compound; space group; functional; formation energy [eV per atom]
tetragonal La2Be6Ru2Pt2Au3; I4/mmm, no. 139; ML-DFT (r2SCAN); -0.62